Estimated by a model fitted to DFT

At the ML-DFT-HSE06 level, Pt on Si's site next to interstitial Fe in diamond cubic Si (space group Fd-3m) (remark: shallow levels aren't counted) shows a (0/-) thermodynamic transition level above the valence band edge of 0.93 eV.
According to surrogate DFT-HSE06, Nb on Hf's site next to interstitial Cu in monoclinic HfO2 (space group P21/c) (remark: shallow levels aren't counted) has a (2+/+) thermodynamic transition level above the valence band edge of 3.43 eV.
At the estimated DFT-HSE06 level, Ta on Al's site next to Zr on Al's site in alpha-Al2O3 (space group R-3c) (remark: shallow levels aren't counted) shows a (3+/2+) thermodynamic transition level above the valence band edge of 4.01 eV.
According to ML-DFT-HSE06, a defect pair of zinc on the aluminum site and carbon on the nitrogen site (ZnAl–CN) in aluminum nitride (AlN) (remark: shallow levels aren't counted) has a (4+/3+) thermodynamic transition level above the valence band edge of 0.85 eV.